Estimated by a model fitted to DFT

* Ge2Sb2Te5(0001)/RuIn3(001): ML-predicted r2SCAN+rVV10 interfacial work of separation 0.8 J m-2
* ScAs(100)/ScPt3(100): ML-predicted r2SCAN+rVV10 interfacial work of separation 3 J m-2
* I41/amd Sn(110) on P213 CoSi(111): ML-predicted r2SCAN+rVV10 interfacial work of separation 2.8 J m-2
* Nb3B4(001)/InGaAs2(100) [zincblende (110)]: ML-predicted r2SCAN+rVV10 (remark: this method failed a lab check: work of separation) interfacial work of separation 2.6 J m-2
* IrSi(101)/ZnSe(110): ML-predicted r2SCAN+rVV10 (remark: this method failed a lab check: work of separation) interfacial work of separation 0.9 J m-2
* TaS3(10-1)/CeO2(111): ML-predicted r2SCAN+rVV10 (remark: this method failed a lab check: work of separation) interfacial work of separation 0.4 J m-2
* MgCu2(111)/Al(100): ML-predicted r2SCAN+rVV10 interfacial work of separation 3 J m-2
* CuAu(001)/TaON(11-1): ML-predicted r2SCAN+rVV10 (remark: this method failed a lab check: work of separation) interfacial work of separation 2 J m-2
* CoAl(110) on Si-ended Ti3SiC2(0001) (312 MAX structure): ML-predicted r2SCAN+rVV10 (remark: this method has passed no lab check, and failed one on pairs that react) interfacial work of separation 3.8 J m-2
* IrSi(010)/SrIn2O4(100): ML-predicted r2SCAN+rVV10 (remark: this method failed a lab check: work of separation) interfacial work of separation 2.4 J m-2
* Ta(110)–Mo-terminated Mo2B(001) interface: ML-predicted r2SCAN+rVV10 (remark: this method has passed no lab check, and failed one on pairs that react) interfacial work of separation 5.6 J m-2
* ScGe(001)/LaOCl(001): ML-predicted r2SCAN+rVV10 (remark: this method failed a lab check: work of separation) interfacial work of separation 0.5 J m-2
* Cu3Ge(001)/tetragonal YSi2(001): ML-predicted r2SCAN+rVV10 interfacial work of separation 2.2 J m-2
* NbAs(101)/HgIn(10-14): ML-predicted r2SCAN+rVV10 interfacial work of separation 1.8 J m-2
* Na(110)–C-terminated Ti3AlC(001) interface: ML-predicted r2SCAN+rVV10 (remark: this method has passed no lab check, and failed one on pairs that react) interfacial work of separation 0.9 J m-2
* Im-3m Cr(110) on I-42d CuGaSe2(101): ML-predicted r2SCAN+rVV10 (remark: this method failed a lab check: work of separation) interfacial work of separation 2.1 J m-2
* Pnma Ir2Si(010) on R-3 Mo3Te4(10-11): ML-predicted r2SCAN+rVV10 interfacial work of separation 1.3 J m-2
* ScSe(100)/ZrSi2(001): ML-predicted r2SCAN+rVV10 interfacial work of separation 1.7 J m-2
* TbMg(100)/Cu2ZnGeTe4(001): ML-predicted r2SCAN+rVV10 (remark: this method failed a lab check: work of separation) interfacial work of separation 2.8 J m-2
* Mo2B(211)/HfH2(101): ML-predicted r2SCAN+rVV10 interfacial work of separation 3.6 J m-2
* TeO2(100)/ZrSiO4(110): ML-predicted r2SCAN+rVV10 interfacial work of separation 0.5 J m-2
* Nb3Te4(10-10)/HfPdSn(110): ML-predicted r2SCAN+rVV10 (remark: this method failed a lab check: work of separation) interfacial work of separation 1.6 J m-2
* Li(100)/InBi(001): ML-predicted r2SCAN+rVV10 interfacial work of separation 1.2 J m-2
* cubic CdS(110)/LiF(100): ML-predicted r2SCAN+rVV10 interfacial work of separation 0.3 J m-2